Surrogate-model predictions

ML-r²SCAN+rVV10 gives a film of TaAs (103) on Pt (100) a work of separation of 3.56 J/m².
ML-r²SCAN+rVV10 predicts that a film of TiRe (100) on Gd2BiO2 (103) has a work of separation of 2.67 J/m².
ML-r²SCAN+rVV10 gives a film of PtCoO2 (01-12) on CuGaSe2 (110) (remark: this method failed a lab check: work of separation) a work of separation of 0.78 J/m².
ML-r²SCAN+rVV10 predicts that a film of IrSb3 (110) on ScAuSn (110) has a work of separation of 2.31 J/m².
ML-r²SCAN+rVV10 predicts that P63/mmc Re(10-10) on P4mm BaTiO3(210) (remark: this method failed a lab check: work of separation) has a work of separation of 2.2 J/m².
ML-r²SCAN+rVV10 predicts that a film of TiSi2 (111) [Fddd] on LuNbO4 (110) (remark: this method failed a lab check: work of separation) has a work of separation of 0.9 J/m².
ML-r²SCAN+rVV10 gives a film of ScGe (001) on BaS3 (100) (remark: this method failed a lab check: work of separation) a work of separation of 1.67 J/m².
ML-r²SCAN+rVV10 gives P4/nmm LaOCl(001) on C2/c V2Se9(110) a work of separation of 0.21 J/m².
ML-r²SCAN+rVV10 predicts that a film of Ho (0001) on ZrS2 (0001) (remark: this method failed a lab check: work of separation) has a work of separation of 2.84 J/m².
ML-r²SCAN+rVV10 gives a film of NbAs (001) on LiZnN (100) (remark: this method failed a lab check: work of separation) a work of separation of 2.61 J/m².
ML-r²SCAN+rVV10 gives a film of orthorhombic SrZrO3 (001) on LaOF (100) a work of separation of 1.43 J/m².
ML-r²SCAN+rVV10 gives a film of ScRh3 (100) on AgGaS2 (101) (remark: this method failed a lab check: work of separation) a work of separation of 2.42 J/m².
ML-r²SCAN+rVV10 predicts that a film of Ru (0001) on MgB2 (10-10) has a work of separation of 4.87 J/m².
ML-r²SCAN+rVV10 predicts that a film of Co2B (101) on VB (010) has a work of separation of 4.97 J/m².
ML-r²SCAN+rVV10 predicts that a film of PbI2 (0001) on Sr3GaN3 (0001) has a work of separation of 0.41 J/m².
ML-r²SCAN+rVV10 predicts that a film of Cu (100) on Ni2B (101) has a work of separation of 3.92 J/m².
ML-r²SCAN+rVV10 gives a film of CuSe2 (101) on PbS (100) (remark: this method failed a lab check: work of separation) a work of separation of 0.49 J/m².
ML-r²SCAN+rVV10 gives a film of WTe2 (001) on MgV2O6 (001) (remark: this method failed a lab check: work of separation) a work of separation of 0.26 J/m².
ML-r²SCAN+rVV10 gives Pm-3m LaPd3(110) on Fd-3m ZnAl2S4(110) (remark: this method failed a lab check: work of separation) a work of separation of 1.6 J/m².
ML-r²SCAN+rVV10 gives Pm-3m KZnF3(100) on Pa-3 RuSe2(100) a work of separation of 0.77 J/m².
ML-r²SCAN+rVV10 gives C2/m CoGe(001) on Fm-3m Ir2P(100) a work of separation of 4.41 J/m².
ML-r²SCAN+rVV10 predicts that a film of Ca2SiO4 (100) on BeS (110) has a work of separation of 1.64 J/m².
ML-r²SCAN+rVV10 gives a film of LaPd3 (100) on CaSe (100) (remark: this method failed a lab check: work of separation) a work of separation of 1.28 J/m².
ML-r²SCAN+rVV10 gives a film of Ti2GaC (0001) on BaSrTi2O6 (100) [perovskite (110)] (remark: this method failed a lab check: work of separation) a work of separation of 2.79 J/m².